KTbTa₃PO₁₂ in No. 1 by ML-r2SCAN (remark: 4f levels left out) => estimated band gap 3.46 eV